A fitted model's guesses for known or invented materials (not first-principles results).

Mg2TiIr5B2 (magnesium titanium iridium boride) [P4/mbm], (100) surface; ML-RPBE; Ead of O using RPBE -0.76 eV